formula; method; remark; conduction band step from ZnTe to InP [eV]
ZnTe/InP heterojunction on InP(001); ML-HSE06+SOC; this method failed a lab check; -1.13